Surrogate-model predictions for materials that may not exist (not first-principles results):

an ML model of the study of a defect (r2SCAN, against HSE06's band edges) predicts that an interstitial sodium atom (Na(i)) in ZrSi2O6 [C2/c] (remark: further charges may be stable) has a defect formation energy at mid-gap under the most favorable growth conditions of -0.77 eV.
ML-r2SCAN meta-GGA gives a PdCu contact to InP(100) an interfacial energy σ of -0.11 J m-2.
ML-r2SCAN meta-GGA predicts that Pa3Cr6B12TeSe2 [Pmmm] has an average linear thermal expansion coefficient at room temperature of 7.7 10⁻⁶/K.
ML-r2SCAN+rVV10 predicts that the Ag(100)/monolayer WSSe (S side down) junction has a work of adhesion W_adh for rigid separation of 0.70 J m-2.